# ML estimates (not calculations)

[ML-r2SCAN] Ba2AgAu2 (Immm, #71): unscreened Drude plasma energy = 3.68 eV
[ML-r²SCAN+U] As2MoO5 (Pnma, #62), neutral V(O), O-rich: variation of the total magnetic moment = 0.01 μ_B